Estimates for ideal, clean interfaces

When the triclinic HfZrO$_4$(101) [baddeleyite (-101)]/AlF$_3$(11-20) interface is calculated with ML-estimated r²SCAN+rVV10, the work of separation is 2.04 J/m².
We ran ML-estimated r²SCAN+rVV10 on I4/mmm Gd2BiO2(101) on Fd-3m Ge(111) (remark: this method failed a lab check: work of separation) and found that its work of separation is 1.28 J/m².
We ran ML-estimated r²SCAN+rVV10 on the TiAlN$_2$(001) [rock salt (100)]/Bi$_2$SiO$_5$(110) interface (remark: this method failed a lab check: work of separation) and found that its work of separation is 1.9 J/m².
When P-6m2 ZrTe(10-11) on P-31m Ta2N(10-10) is calculated with ML-estimated r²SCAN+rVV10, the work of separation is 3.39 J/m².
When the SrAl$_4$O$_7$(110)/RbHoS$_2$(0001) interface is calculated with ML-estimated r²SCAN+rVV10, the work of separation is 0.32 J/m².
When the CaHI(001)/GaP(111)B interface is calculated with ML-estimated r²SCAN+rVV10, the work of separation is 0.23 J/m².
When the GeAsSe(001)/CdCN$_2$(01-12) interface is calculated with ML-estimated r²SCAN+rVV10, the work of separation is 0.3 J/m².
When the CaTi$_2$O$_4$(021)/TaNi$_2$(001) interface is calculated with ML-estimated r²SCAN+rVV10, the work of separation is 3.17 J/m².
We ran ML-estimated r²SCAN+rVV10 on the BaMg$_2$Sb$_2$(0001)/BeO(0001)B interface and found that its work of separation is 1.07 J/m².
We ran ML-estimated r²SCAN+rVV10 on the BaPd(010)/OsSi(110) interface (remark: this method failed a lab check: work of separation) and found that its work of separation is 2.08 J/m².
When P63/mmc Ti(10-11) on C2/c CaGa4O7(110) is calculated with ML-estimated r²SCAN+rVV10 (remark: this method failed a lab check: work of separation), the work of separation is 3.25 J/m².
We ran ML-estimated r²SCAN+rVV10 on P6/mmm YSi2(11-20) on R-3m SmSI(0001) (remark: this method failed a lab check: work of separation) and found that its work of separation is 0.38 J/m².